{"compound": "RbPdSrF6", "space_group": "P42nm, tetragonal", "method": "ML-DFT (r2SCAN)", "cohesive energy of the solid [eV per atom]": 4.04}
{"compound": "Ir2Nb2Zn", "space_group": "I4/m", "method": "ML-DFT (r2SCAN)", "cohesive energy of the solid [eV per atom]": 6.19}
{"compound": "Cr2CoRh", "space_group": "I4/mmm, tetragonal", "method": "ML-DFT (r2SCAN)", "cohesive energy of the solid [eV per atom]": 4.23}
{"compound": "K5PaS5", "space_group": "C2/m, monoclinic", "method": "ML-r²SCAN+rVV10", "cohesive energy of the solid [eV per atom]": 4.03}